According to ML-r²SCAN+rVV10, the monoclinic SrSiO3(11-1)/rhombohedral RbTbS2(10-14) interface (remark: this method failed a lab check) has an ideal work of separation of 0.60 J m⁻².